Learned estimates of DFT results for real and hypothetical materials (not first-principles results)

[ML-DFT (r2SCAN)] BaAu3GaS4 (space group Pna21): bulk modulus = 30.2 GPa